All values below are estimates from a machine-learned model of what the named method would give, not calculations or measurements. Some random noise has been added.

Within ML-predicted r2SCAN, the interfacial work of separation for the Re(0001)-on-MoO2(010) (tugarinovite structure) interface carrying H impurities at 1.4e15 cm⁻² (remark: not checked against measurements) comes to 0.20 J/m2.
As for Hf-ended SrHfO3(101) (orthorhombic perovskite structure) coated with Au(001), with an amount of Cr equivalent to 1 ML at the boundary (remark: this method failed a lab check: a work of adhesion's change between two substrates), the relaxed interfacial work of separation with ML-predicted r2SCAN+rVV10 comes out at 1.7 J/m2.
With exchange and correlation described by ML-predicted r2SCAN, the relaxed adhesion energy (work per area to split the interface, minimized over which surface keeps the impurity) for Ag(001) on NbSi2(11-21) (C40 structure) with N at 1 monolayer coverage between them (remark: not checked against measurements) is about 0.9 J/m².
Turning to the In(101)/Ti-ended Mn5Si3-type Ti5Si3(0001) boundary decorated with O at a coverage of 0.81 ML (remark: not checked against measurements), the ML-predicted r2SCAN relaxed work of separation amounts to 0.45 J/m².
For the relaxed work of separation of an interface holding 1/3 ML of N between Ru(0001) and Al2SiO5(001) (andalusite structure) (remark: this method failed a lab check: a work of adhesion's change between two substrates), ML-predicted r2SCAN+rVV10 yields 1.0 J/m².
The ML-predicted r2SCAN interfacial work of separation (both surfaces relaxed, impurity retained by the one that binds it more strongly) for the TiN(001)/rhombohedral perovskite-type LaAlO3(11-20) boundary decorated with S at a coverage of 0.39 ML (remark: not checked against measurements) is 0.19 J/m2.
For the Ni(111)/AlN(10-10) (wurtzite structure) interface after the addition of P at an areal density of 11.3 nm^-2 (remark: not checked against measurements), ML-predicted r2SCAN gives the relaxed separation work (lower of the values for leaving the impurity on the film or on the substrate) as about 0.85 J/m2.
The ML-predicted r2SCAN data give the relaxed work of separation for Sn(100) in contact with YF3(010) (β-YF3 structure) across an interface containing 2.7 C atoms per square nanometre (remark: not checked against measurements) as 0.05 J/m2.
Evaluating the relaxed work of adhesion for Ni(001)/rock salt-type SrO(001) with S at a dose of 1.3e15 cm^-2 between film and substrate (remark: this method failed a lab check: a work of adhesion's change between two substrates) with ML-predicted r2SCAN+rVV10 gives 0.9 J/m².
The short answer is that the ML-predicted r2SCAN relaxed adhesion energy (work per area to split the interface, minimized over which surface keeps the impurity) for Sb(0001) bonded to Si-ended CoSi(111) (FeSi structure) with F at 7.5 atoms per nm² in between (remark: not checked against measurements) is about 0.1 J/m2.
The interfacial work of separation (both surfaces relaxed, impurity retained by the one that binds it more strongly) for Na(110)/LaAlO3(10-10) (rhombohedral perovskite structure) with H at 10.7 atoms per nm² between film and substrate (remark: not checked against measurements), according to ML-predicted r2SCAN, is 0.9 J/m2.
Using ML-predicted r2SCAN, we find that the relaxed separation work for the W(110)/polar orthorhombic hafnia-type HfO2(210) boundary decorated with Cl at an areal density of 3.5 nm^-2 (remark: not checked against measurements) is 0.3 J/m².
Density functional theory with ML-predicted r2SCAN+rVV10 puts the relaxed separation work for a film of Sc(0001) on Ta-ended CuAl2-type Ta2B(001) with N at an areal density of 8.5 nm^-2 at the interface (remark: this method has passed no lab check, and failed one on pairs that react) at about 3.1 J/m².
Property: relaxed work of adhesion; system: the Co(0001)/rock salt-type LiF(001) boundary decorated with 7.9e14 atoms/cm² of Cr (remark: this method failed a lab check: a work of adhesion's change between two substrates); ML-predicted r2SCAN+rVV10 value: 0.6 J/m2.
